These calculated values have been blurred a little, so none is exact

| Compound | Space group | Case | Method | Remark | Result |
|---|---|---|---|---|---|
| hexagonal La2O3 | - | interstitial N atom [-3] | approximate r2SCAN | - | migration barrier (within the (0 0 1) plane) 1.02 eV |
| In2O3 | Ia-3 | C_O–V_O pair with charge 0, bixbyite | approximate r2SCAN | r2SCAN's barrier changed by -0.36 eV from the smaller supercell to the larger, so it may not be converged in the cell's size | migration energy (at least along [1 1 1]) 2.25 eV |
| diamond | - | diffusing Ni interstitials carrying total charge 0 | approximate r2SCAN | - | hopping barrier for long-range diffusion (in all three dimensions) 0.71 eV |
| SiC | - | interstitially diffusing Sb, q = +3, 3C | approximate r2SCAN | r2SCAN's barrier changed by -0.59 eV from the smaller supercell to the larger, so it may not be converged in the cell's size; In r2SCAN a form with the displaced host atom further from the guest, or the host further rearranged, lies up to 0.5 eV below the lowest compact form | energy barrier for diffusion (excluding formation) (in all three dimensions) 3.26 eV |
| Sc2O3 | - | Li_i in the +1 charge state, bixbyite | approximate HSE06 | - | migration barrier (in all three dimensions) 0.76 eV |
| hafnon, HfSiO4 | - | S_O–V_O pair with charge +2 | approximate HSE06 | - | long-range migration barrier (in all three dimensions) 2.77 eV |
| SiGe, ordered as zinc blende (the real alloy is random) | - | Ag interstitial with charge +1 | approximate r2SCAN | - | migration barrier (in all three dimensions) 0.32 eV |
| Al2O3 | C2/m | +2 state of diffusing Mg interstitials, θ-phase | approximate HSE06 | - | energy barrier for diffusion (excluding formation) (along [0 1 0]) 0.64 eV |
| LaAlO3 | R-3c | migration of interstitial Pd, rhombohedral, charge 0 | approximate HSE06 | - | kinetic barrier to long-range diffusion (in all three dimensions) 0.68 eV |
| zinc-blende AlAs | - | Fe on interstitial sites, q = +1, unpaired electrons: 3 | approximate r2SCAN | - | migration energy (in all three dimensions) 1.23 eV |
| fcc Ag | - | substitutional Al on the Ag sublattice diffusing with a Ag vacancy | approximate r2SCAN | - | energy barrier for diffusion (excluding formation) (in all three dimensions) 0.04 eV |
| GaP | - | K(i) in the +1 charge state, zinc-blende | approximate r2SCAN | - | migration energy (in all three dimensions) 1.28 eV |
| InGaAs2 | P-4m2 | mobile interstitial Li [+1], ordered zinc-blende | approximate r2SCAN | - | migration barrier (within the (0 0 1) plane) 0.09 eV |
| TaC | Fm-3m | In_Ta + V_Ta complex, rock-salt | approximate r2SCAN | - | diffusion barrier (in all three dimensions) 4.8 eV |
| SnO2 | P42/mnm | Br in interstitial configuration with charge +1, rutile | approximate HSE06 | - | migration enthalpy (along [0 0 1]) 0.6 eV |
| SnO | P4/nmm | Cr on interstitial sites carrying total charge 0, tetragonal, unpaired electrons: 2 | approximate r2SCAN | At the lowest form or the saddle a carrier is only weakly bound, and spreads over much of the supercell; If the spin changes on the way, to 4 unpaired electrons, the barrier in r2SCAN in the smaller cell could be as low as 1.52 eV | rate-limiting migration barrier (within the (0 0 1) plane) 1.55 eV |
| YOF | R-3m | Zr interstitial in the +4 charge state, rhombohedral | approximate HSE06 | In r2SCAN the search met a form with two or more host atoms on other elements' sites, 3.4 eV under the path's top; The lowest form's or the saddle's largest moves, in the smaller cell and then in HSE06, add up to over 0.8 Å, so HSE06's value is less sure | hopping barrier for long-range diffusion (within the (0 0 1) plane) 3.6 eV |
| HfO2 | - | Ru(i) with charge +1, polar orthorhombic, unpaired electrons: 1 | approximate r2SCAN | - | hopping barrier for long-range diffusion (along [0 0 1]) 2.63 eV |
| GeO2 | - | -5 state of La_Ge bound to a nearest-neighbour Ge vacancy, rutile | approximate r2SCAN | - | long-range migration barrier (along [0 0 1]) 2.66 eV |
| InP | F-43m | interstitial Ar diffusion, zinc-blende, charge 0 | approximate r2SCAN | - | migration enthalpy (in all three dimensions) 0.69 eV |
| ZnO | P63mc | Ga on Zn moving with a neighbouring V_Zn carrying total charge -1, wurtzite | approximate r2SCAN | - | migration barrier (within the (0 0 1) plane) 1.62 eV |
| cubic BN | - | Ta in interstitial configuration in the +2 charge state, unpaired electrons: 1 | approximate HSE06 | - | hopping barrier for long-range diffusion (in all three dimensions) 2.36 eV |
| GaAs | - | Zn_Ga + V_Ga complex in charge state -4, zinc-blende | approximate HSE06 | The guest and the vacancy have formal charges of one sign, so they may repel, and be kept together only by the definition | migration energy (in all three dimensions) 2.09 eV |
| CaF2 | Fm-3m | Au_int in the -1 charge state, fluorite-type | approximate r2SCAN | In r2SCAN a form with the displaced host atom further from the guest, or the host further rearranged, lies up to 0.6 eV below the lowest compact form; The lowest form's or the saddle's largest moves, in the smaller cell and then in HSE06, add up to over 0.8 Å, so HSE06's value is less sure | migration barrier (within the (1 1 1) plane) 0.06 eV |
| zinc-blende ZnSe | - | N_i, q = 0, unpaired electrons: 1 | approximate r2SCAN | - | migration barrier (in all three dimensions) 1.65 eV |
| MgO | - | Be(Mg) diffusing via V(Mg) carrying total charge -2, rock-salt | approximate HSE06 | - | migration barrier (in all three dimensions) 2.95 eV |
| Ga2O3 | - | Li_i(+1), β-phase | approximate HSE06 | - | migration barrier (along [0 1 0]) 0.62 eV |
| ZrO2 | - | Sb atom at an interstitial site in the +5 charge state, monoclinic | approximate HSE06 | r2SCAN's barrier changed by -0.31 eV from the smaller supercell to the larger, so it may not be converged in the cell's size | energy barrier for diffusion (excluding formation) (along [1 0 1]) 2.45 eV |
| BAs | F-43m | interstitial Zr carrying total charge 0, zinc-blende | approximate r2SCAN | - | hopping barrier for long-range diffusion (in all three dimensions) 2.01 eV |
| Si2N2O | Cmc21 | F migration by the vacancy mechanism, orthorhombic, on N's site, paired with a vacancy of N, charge +3 | approximate r2SCAN | r2SCAN's barrier changed by -0.31 eV from the smaller supercell to the larger, so it may not be converged in the cell's size; The guest and the vacancy have formal charges of one sign, so they may repel, and be kept together only by the definition; At the highest saddle the closed shell isn't the lowest electronic state | rate-limiting migration barrier (along [0 1 0]) 4.12 eV |
| WSe2 | P63/mmc | Cu in interstitial configuration carrying total charge +1, bulk 2H | approximate r2SCAN | - | activation energy for migration (within the (0 0 1) plane) 0.69 eV |
| SiO2 | P3221 | +1 state of Al(i), α-quartz | approximate r2SCAN | - | activation energy for migration (along [0 0 1]) 1.79 eV |